Surrogate-model predictions

Pm-3m NiAl(110) on Cmcm VB(111) by ML-estimated r2SCAN+rVV10 => work of separation 3.6 J/m²
Li (110)/zabuyelite-structured Li₂CO₃ (001) interface by ML-estimated r2SCAN+rVV10 (remark: this method failed a lab check: a work of adhesion's change between two substrates) => work of separation 0.6 J/m²